Estimates, from a fitted model

For each compound: ML-estimated elastic constant C11 [GPa]; ML-estimated fusion temperature [K]; ML-estimated heat of formation [eV/atom]
CoSb2Pb3O9 | 159 1452 -1.44
Ba(HSe)2 | 31.7 784 -1.01
Ir3As7 | 300 1675 -0.52
NbMoC | 492 2751 -0.43
Ba3SbAsH4O9 | 78 1098 -2.05
NdRe2Si2 | 274 2303 -0.58
Cs2Ti3Si3H2O14 | 167 1300 -2.83
Re0.92Ru0.08 (P6_3/mmc) | 611 3152 -0.07
La0.5Bi0.5CrO3 | 266 2002 -2.48
Nb0.72Hf0.28C | 626 3625 -0.84
Al2InP3 | 135 1722 -0.61
Rb5S3 | 34.1 1011 -1.19
Y0.88Pt0.12 (Fm-3m) | 74 1553 -0.39